erbium iridium germanide (ErIrGe) (No. 227)
functional: ML-r2SCAN meta-GGA
absorption of a small sphere in water (400 to 700 nm): 12.3 μm²/μm³

Hf-Ga compound HfGa2 (No. 180)
functional: ML-r2SCAN meta-GGA
interband ε2 (0.75 eV): 41.6